Estimates for ideal, clean interfaces

* Ta(110) on PdCoO2(01−11) (delafossite structure): surrogate r2SCAN+rVV10 (remark: this method has passed no lab check, and failed one on pairs that react) work of separation W_sep 4.41 J m⁻²
* pyrite-type PdAs2(110) grown on cubic BaZrO3(110): surrogate r2SCAN+rVV10 (remark: this method failed a lab check: work of separation) work of separation W_sep 1.2 J m⁻²